Machine-learning estimates, not calculations

When CuScO2 (11-20) covered by tetragonal BaTiO3 (100) is calculated with ML-r2SCAN+rVV10, the work of separation per unit area is 1.7 J m⁻².
When CuZn (110) on a TiSi (001) substrate is calculated with ML-r2SCAN+rVV10 (remark: this method has passed no lab check, and failed one on pairs that react), the interface separation energy is 2.74 J m⁻².
We ran ML-r2SCAN+rVV10 on TmIn3 (100) covered by Bi2Ru2O7 (100) and found that its work of separation per unit area is 3.41 J m⁻².
We ran ML-r2SCAN+rVV10 on TiO2 (112) (I41/amd) covered by Hf3Te2 (001) (remark: this method failed a lab check: work of separation) and found that its work of separation per unit area is 0.38 J m⁻².
When MoC (10-10) covered by Th (100) is calculated with ML-r2SCAN+rVV10, the work of separation per unit area is 3.93 J m⁻².
When Ti2InN (0001) covered by YIr2 (100) is calculated with ML-r2SCAN+rVV10, the work of separation per unit area is 4.72 J m⁻².
We ran ML-r2SCAN+rVV10 on cubic LaAlO3 (100) covered by PrMg (100) (remark: this method failed a lab check: work of separation) and found that its work of separation per unit area is 2.66 J m⁻².
When Pd3Te2 (110) covered by Ir2Si (001) is calculated with ML-r2SCAN+rVV10, the work of separation per unit area is 2.4 J m⁻².
We ran ML-r2SCAN+rVV10 on MgV2O6 (10-1) covered by TaO2 (110) (remark: this method failed a lab check: work of separation) and found that its work of separation per unit area is 1.5 J m⁻².
We ran ML-r2SCAN+rVV10 on ScB2 (10-11) covered by Ni3P (101) and found that its work of separation per unit area is 3.72 J m⁻².
When WSe2 (0001) covered by HfSi (001) is calculated with ML-r2SCAN+rVV10 (remark: this method failed a lab check: work of separation), the work of separation per unit area is 0.59 J m⁻².
When LaCu2 (10-11) covered by TaIr3 (100) is calculated with ML-r2SCAN+rVV10, the work of separation per unit area is 3.79 J m⁻².
When Ti3O (10-11) covered by MoP (10-11) is calculated with ML-r2SCAN+rVV10, the work of separation per unit area is 4.16 J m⁻².
When PtSe2 (0001) covered by ScPt (111) is calculated with ML-r2SCAN+rVV10, the work of separation per unit area is 1.68 J m⁻².
We ran ML-r2SCAN+rVV10 on NiSi (111) covered by Al (111) and found that its work of separation per unit area is 3.06 J m⁻².
We ran ML-r2SCAN+rVV10 on CuBS2 (103) covered by LaSb (100) (remark: this method failed a lab check: work of separation) and found that its work of separation per unit area is 0.97 J m⁻².